Machine-learning estimates, not calculations

When a defect pair of silver incorporated on the zinc sublattice and the zinc vacancy in indium gallium zinc oxide in P2/m, #10 (ordered alloy structure) is calculated with surrogate hybrid DFT (HSE06), the binding energy Eb (positive if bound) for neutral defects is 1.07 eV.